formula & symmetry & case & method & remark & IP [eV] \\
\hline
CaGa2TiN4 & R-3m, #166 & (01-15) face & ML-DFT-r2SCAN & - & 3.90 \\
MgAs2O4 & P42/mbc & (201) surface & ML-r2SCAN+U & - & 6.16 \\
BaIn2F8 & C2/m, #12 & (100) face & ML-DFT-r2SCAN & - & 9.22 \\
Mg3P2Se9 & P-4n2, #118 & (102) face & ML-DFT-r2SCAN & - & 5.68 \\
CuTaSe3 & Pnma, #62 & (101) face & ML-DFT-r2SCAN & - & 5.15 \\
CaHf3O7 & P21/m & (001) surface & ML-DFT-r2SCAN & - & 6.46 \\
La2BeGeO6 & C2, #5 & (100) face & ML-DFT-r2SCAN & - & 5.81 \\
Ga2SiS5 & C2/m, #12 & (001) face & ML-r2SCAN+rVV10 & - & 6.41 \\
Ca3O(CO4) & I4/mcm, #140 & (114) face & ML-DFT-r2SCAN & - & 4.41 \\
CsLuO(SiO3) & P-62m, #189 & (10-10) face & ML-r2SCAN+rVV10 & - & 4.56 \\
NH4GeBO4 & Pna21 & (010) surface & ML-r2SCAN+U+rVV10 & - & 6.63 \\
SmTiO3Cl & C2/m, #12 & (100) face & ML-DFT-r2SCAN & 4f levels left out & 7.86 \\